Machine-learning estimates, not calculations

Compound & Space group & Case & Functional & Remark & Result \\
\hline
monoclinic HfO2 & - & Al_Hf-Li_Hf complex & surrogate HSE06 & - & stabilization energy of the pair in Al_Hf(-1) + Li_Hf(0) → Al_Hf–Li_Hf(-1) 1.06 eV \\
β-Ga2O3 & - & interstitial F beside a vacant Ga site & ML-estimated HSE06 & - & association energy for v_Ga(+1) + F_i(-1) → v_Ga–F_i(0) 1.86 eV \\
quartz (SiO2) & P3221 & Ga substituting for Si next to Cd at a site normally held by Si & surrogate HSE06 & shallow levels aren't counted & thermodynamic 0/-1 level above the valence band 1.79 eV \\
4H-SiC & - & nearest-neighbor pair of molybdenum at a carbon site and a Ga_C substitution & surrogate HSE06 & - & energy released by the reaction Ga_C(0) + Mo_C(+2) → Ga_C–Mo_C(+2) 0.55 eV \\
bixbyite In2O3 & - & extra F atom between lattice sites and interstitial Cl on neighbouring sites & ML-estimated HSE06 & - & binding energy (positive if they attract) (Cl_i(+1) + F_i(0) → Cl_i–F_i(+1)) 0.31 eV \\
alpha-Al2O3 & R-3c & Sr at an Al site beside Ge at an Al site & ML-predicted HSE06 & shallow levels aren't counted & transition level below conduction band (0/-2) 2.06 eV \\
wurtzite GaN & - & complex of a single S atom replacing N and substitutional La on the Ga site at nearest-neighbour separation & ML-estimated HSE06 & - & binding energy of the complex formed via La_Ga(0) + S_N(+1) → La_Ga–S_N(+1) -0.11 eV \\
InGaZnO4 & P2/m & As_In-F_i complex, an ordered alloy & ML-estimated HSE06 & shallow levels aren't counted & thermodynamic charge transition level (+2/+1) from the valence band 0.2 eV \\
silicon & - & mobile interstitial Al in charge state 0 & ML-estimated r2SCAN & - & activation energy for migration 1.38 eV \\
wurtzite ZnO & - & single C atom replacing O immediately neighbouring the Co_i defect & ML-predicted HSE06 & shallow levels aren't counted & transition level above valence band (+2/+1) 1.41 eV \\